Estimates for ideal, clean interfaces

Q: What does ML-r²SCAN+rVV10 give for TiTe2(0001) [P-3m1] on top of TiSi(110) [Pnma]?
A: The work of separation is 0.7 J m-2.

Task: estimate the ML-r²SCAN+rVV10 result for FePt(101) [P4/mmm] on top of B13C2(01-15) [R-3m].
Answer: work of separation 3.5 J m-2

Task: estimate the ML-r²SCAN+rVV10 result for Ba2ZnN2(101) [I4/mmm] on top of LiH(100) [Fm-3m].
Answer: work of separation 0.5 J m-2

Q: What does ML-r²SCAN+rVV10 give for Pnma YScO3(001) on Fd-3m ZnCr2O4(110)?
A: The work of separation is 2.9 J m-2.

Q: What does ML-r²SCAN+rVV10 give for Pd5B2(201) [C2/c] on top of TlAgTe(001) [Pnma] (remark: this method failed a lab check: work of separation)?
A: The work of separation is 1.8 J m-2.

Task: estimate the ML-r²SCAN+rVV10 result for Cr3C2(001) [Pnma] on top of BaTiO3(100) [P4mm] (remark: this method failed a lab check: work of separation).
Answer: work of separation 3.4 J m-2

Task: estimate the ML-r²SCAN+rVV10 result for Cd(0001) bonded to LiGaO2(100) (remark: this method failed a lab check: a work of adhesion's change between two substrates).
Answer: work of separation 1.1 J m-2

Q: What does ML-r²SCAN+rVV10 give for BN(0001) [P63/mmc] on top of CaAgAs(0001) [P-62m]?
A: The work of separation is 0.3 J m-2.